README: all listed values are machine-learned estimates of what the stated method would give and should not be cited as calculations or measurements. Some random noise has been added.

Q: What is the ML-HSE06 pairwise binding energy for the H adatom and a vacant S site side by side in ML WS2 (remark: all defects neutral)? A: 2.71 eV.
For gold replacing calcium adjacent to copper replacing calcium (Au_Ca–Cu_Ca) in calcium difluoride (CaF2) (#225), we find the ML-HSE06 association energy for neutral pair from neutral constituents (> 0 is attractive) to be 1.3 eV.
Property: binding energy Eb (neutral defects, isolated defects minus complex); system: a defect pair of interstitial sodium and interstitial silver in α-SnO; ML-HSE06 value: about 0.3 eV.
Q: What is the ML-HSE06 binding energy for neutral pair from neutral constituents (positive means attraction) for a vacancy of O next to N on O's site in cubic Y2O3 (Ia-3)? A: 3.3 eV.
[ML-HSE06] The pairing energy for neutral defects (positive = bound) for a pair made of hafnium on the titanium site and phosphorus on the oxygen site (Hf_Ti–P_O) in rutile titanium dioxide is -0.7 eV.
At the ML-HSE06 level, the E_b (> 0 is attractive) for neutral defects for the Cr-Si pair (Cr_i–Si_Ca) in cubic CaF2 is 0.9 eV.
ML-HSE06 | the cobalt-antimony pair (Coᵢ–Sb_Te) in cubic ZnTe | binding energy (isolated defects minus complex) for neutral defects | 2.2 eV
For reference, the ML-HSE06 pairing energy (neutral pair from neutral constituents, energy released on pairing) for the Taᵢ-Ru_Ga associate in GaN (gallium(III) nitride) is 3.44 eV.
Result for a defect pair of interstitial Mo and interstitial Ru in wurtzite BeO, ML-HSE06 level, pairing energy (energy cost of separating the pair) for neutral defects: 0.09 eV.
What does ML-HSE06 give for the association energy (positive means attraction) for neutral pair from neutral constituents of Sb_{O}-Zr_{i} in B4 zinc oxide? 2.11 eV.
In the ML-HSE06 description of a F–H defect pair (F_i–H_O) in ZnO (zinc monoxide), the pair binding energy (> 0 is attractive) for neutral pair from neutral constituents is about 2.49 eV.
The E$_{b}$ (neutral pair from neutral constituents, positive = bound) obtained with ML-HSE06 for Ta on In's site next to vanadium on In's site in CuAu-I ordered InGaAs2 (P-4m2, an ordered alloy) is about 0.19 eV.
As for a chlorine substitutional on arsenic adjacent to an indium vacancy in CuAu-type In0.5Ga0.5As (chemically ordered alloy), the binding energy of the complex for neutral defects (> 0 is attractive) with ML-HSE06 comes out at 1.8 eV.
Result for the F–Cr complex (F_i–Cr_i) in zinc-blende InP, ML-HSE06 level, Eb for neutral defects (> 0 is attractive): 1.35 eV.
